Machine-learning estimates, not calculations

* Pnnm CaBr2(100) on Pm-3m Na3OCl(100): ML-r²SCAN+rVV10 interface separation energy 1 J m⁻²
* LaAlO3 (110) (Pm-3m) on top of AlP (110) (F-43m): ML-r²SCAN+rVV10 interface separation energy 2.2 J m⁻²
* Al (111) (Fm-3m) on top of IrGe (001) (Pnma): ML-r²SCAN+rVV10 interface separation energy 2.7 J m⁻²
* Ti (0001) (P63/mmc) on top of NbAs2 (10-1) (C2/m): ML-r²SCAN+rVV10 interface separation energy 4 J m⁻²
* NaLuS2 (10-14) (R-3m) on top of Ga2Se3 (010) (Cc): ML-r²SCAN+rVV10 interface separation energy 0.7 J m⁻²
* Pnma SrIn2O4(001) on P21/c La2SiO5(100): ML-r²SCAN+rVV10 interface separation energy 1.3 J m⁻²
* Ni3Si (111) (Pm-3m) on top of Cs2HgO2 (101) (I4/mmm): ML-r²SCAN+rVV10 (remark: this method failed a lab check: work of separation) interface separation energy 0.4 J m⁻²
* film of Li (110) on TiO2-terminated BaTiO3 (001): ML-r²SCAN+rVV10 (remark: this method failed a lab check: a work of adhesion's change between two substrates) work of interfacial separation per unit area 2.2 J m⁻²
* LaCu2 (0001) (P6/mmm) on top of GeSe (001) (Pnma): ML-r²SCAN+rVV10 (remark: this method failed a lab check: work of separation) interface separation energy 1.8 J m⁻²
* Ir3Si (101) (I4/mcm) on top of Ti3AlC2 (0001) (P63/mmc): ML-r²SCAN+rVV10 interface separation energy 6.2 J m⁻²
* I41/amd Mo2N(101) on Cmcm FeAl6(111): ML-r²SCAN+rVV10 interface separation energy 4.3 J m⁻²
* Fm-3m YSe(100) on I4/mmm Ba2ZnN2(110): ML-r²SCAN+rVV10 (remark: this method failed a lab check: work of separation) interface separation energy 1.1 J m⁻²
* CaZrO3 (100) (Pnma) on top of SrCN2 (01-12) (R-3m): ML-r²SCAN+rVV10 interface separation energy 1.3 J m⁻²
* Cu6Sn5 (100) (C2/c) on top of TaSb2 (10-1) (C2/m): ML-r²SCAN+rVV10 interface separation energy 1.3 J m⁻²
* Ag (111) (Fm-3m) on top of Si2N2O (100) (Cmc21): ML-r²SCAN+rVV10 (remark: this method failed a lab check: work of separation) interface separation energy 1.7 J m⁻²
* Rh (111) (Fm-3m) on top of Zr5Te6 (10-11) (P-3m1): ML-r²SCAN+rVV10 interface separation energy 2.1 J m⁻²
* BeO (11-20) (P63mc) on top of GeS (100) (Pnma): ML-r²SCAN+rVV10 interface separation energy 0.3 J m⁻²
* SrTl (110) (Pm-3m) on top of SrTiO3 (100) (Pm-3m): ML-r²SCAN+rVV10 (remark: this method failed a lab check: work of separation) interface separation energy 1.6 J m⁻²
* Zn (0001) (P63/mmc) on top of GaAs (111)B (F-43m): ML-r²SCAN+rVV10 (remark: this method failed a lab check: work of separation) interface separation energy 1.3 J m⁻²
* Pmmn Ag3Sn(001) on R-3m KYS2(10-11): ML-r²SCAN+rVV10 (remark: this method failed a lab check: work of separation) interface separation energy 0.4 J m⁻²
* F-43m BeTe(110) on P-43m Cu3TaSe4(110): ML-r²SCAN+rVV10 interface separation energy 0.6 J m⁻²
* Fd-3m Bi2Ir2O7(100) on F-43m GaN(100): ML-r²SCAN+rVV10 (remark: this method failed a lab check: work of separation) interface separation energy 2.4 J m⁻²
* Bi4Si3O12 (100) (I-43d) on top of CsCuO (100) (Cmcm): ML-r²SCAN+rVV10 interface separation energy 0.7 J m⁻²
* Cu(111) on ScN(001) (rock salt structure): ML-r²SCAN+rVV10 (remark: this method failed its lab check) work of interfacial separation per unit area 1.6 J m⁻²